# Learned estimates of DFT results (not calculations)

Calculations on monolayer arsenene on Nb(100) with ML-r²SCAN+rVV10 yield an unrelaxed work of separation W_sep of 5.49 J m⁻².

With ML-r²SCAN+rVV10, we obtain for BiInRbCs5H6 [No. 74] a ΔHf of -0.33 eV atom⁻¹.

Calculations on Ag6Cu [No. 166] with ML-r²SCAN yield a Drude plasma frequency of 8.61 eV.

With ML-HSE06, we obtain for InY2Se4Br [No. 63] an estimated energy gap of 2.35 eV.

With ML-r²SCAN, we obtain for AlPd7Sr2As3 [No. 16] an estimated energy gap of 0.00 eV.

With an ML model of a dielectric-dependent hybrid+SOC, we obtain for the Ba0.5Sr0.5Sn0.25Ge0.75O3/LaAlO3 heterojunction on SrTiO3(001) (remark: this method failed a lab check) a band offset VBM(Ba0.5Sr0.5Sn0.25Ge0.75O3) − VBM(LaAlO3) of -0.07 eV.

Calculations on Pt5Ir4Co6Zn3Mg6 [No. 63] with ML-r²SCAN yield a bulk elastic modulus of 161 GPa.

Calculations on glassy Si0.58Zr0.34Ba0.08O1.92 with ML-r²SCAN+rVV10 (remark: a learned potential made the glass) yield a formation energy per atom of -3.22 eV atom⁻¹.